Machine-learning estimates, not calculations

CuAu-I ordered InGaAs2, carbon–chlorine complex (C_{As}–Cl_{i}), atomically ordered alloy by ML-estimated HSE06 -> pairing energy (neutral defects, positive means attraction) 1.49 eV
GaP, boron–hafnium complex (B_{Ga}–Hf_{Ga}) by ML-predicted HSE06 -> pairing energy (Fermi energy at the conduction band edge, positive means attraction) 0.06 eV
tetragonal HfSiO4 (#141), sulfur–silicon complex (S_{O}–Si_{Hf}) by surrogate HSE06 -> pairing energy ((S_{O}–Si_{Hf})^{×} formed from S_{O}^{×} + Si_{Hf}^{×}, positive means attraction) 1.61 eV
cubic C (#227), nitrogen–sodium complex (N_{C}–Na_{i}) by surrogate HSE06 -> pairing energy (neutral defects, positive means attraction) 3.41 eV
monoclinic HfO2 (#14), iron–scandium complex (Fe_{Hf}–Sc_{Hf}) by ML-estimated HSE06 -> pairing energy ((Fe_{Hf}–Sc_{Hf})^{×} formed from Fe_{Hf}^{•} + Sc_{Hf}′, positive means attraction) 0.35 eV
cuprite Cu2O, barium–lithium complex (Ba_{Cu}–Li_{Cu}) by estimated HSE06 -> pairing energy ((Ba_{Cu}–Li_{Cu})^{•} formed from Ba_{Cu}^{•} + Li_{Cu}^{×}, positive means attraction) 0.24 eV
monoclinic Ga2O3, indium–lithium complex (In_{Ga}–Li_{i}) by ML-estimated HSE06 -> pairing energy (neutral defects, positive means attraction) 0.03 eV
alpha-quartz SiO2, lithium–lithium complex (Li_{Si}–Li_{i}) by estimated HSE06 -> pairing energy ((Li_{Si}–Li_{i})^{••} formed from Li_{Si}^{•} + Li_{i}^{•}, positive means attraction) 0.15 eV
A-type La2O3, magnesium–selenium complex (Mg_{La}–Se_{O}) by ML-estimated HSE06 -> pairing energy ((Mg_{La}–Se_{O})^{•••••••} formed from Mg_{La}^{•} + Se_{O}^{••••••}, positive means attraction) 2.18 eV
GaAs, chlorine–oxygen complex (Cl_{As}–O_{i}) by surrogate HSE06 -> pairing energy ((Cl_{As}–O_{i})^{×} formed from Cl_{As}^{×} + O_{i}^{×}, positive means attraction) 0.54 eV
Si, palladium–platinum complex (Pd_{Si}–Pt_{Si}) by ML-HSE06 -> pairing energy ((Pd_{Si}–Pt_{Si})^{••} formed from Pd_{Si}^{•} + Pt_{Si}^{•}, positive means attraction) 0.8 eV
monoclinic HfZrO4 (#7), iron–lithium complex (Fe_{i}–Li_{i}), atomically ordered alloy by ML-HSE06 -> pairing energy ((Fe_{i}–Li_{i})^{•} formed from Fe_{i}^{×} + Li_{i}^{•}, positive means attraction) 0.19 eV